# ML estimates for known or invented materials

## hexagonal Hf (space group P6/mmm, #191), aluminum dissolved at low concentration
ML-DFT (r2SCAN) results
heat of solution from its element: -0.53 eV

## cubic Cu (space group Fm-3m, #225), iridium dissolved at low concentration
ML-DFT (r2SCAN) results
heat of solution from its element: 0.34 eV

## hexagonal Al (space group P6_3/mmc, #194), palladium dissolved at low concentration
ML-DFT (r2SCAN) results
heat of solution from its element: -1.43 eV

## Ru (space group P63/mmc), dilute Co solute
ML-DFT (r2SCAN) results
heat of solution from its element: 0.57 eV